# Machine-learning estimates for materials that may not exist (not first-principles results)

crystal, symmetry, functional, G-modulus [GPa]
As2 B1 Fe3 Mn1, "P42/m, No. 84", ML-r2SCAN, 51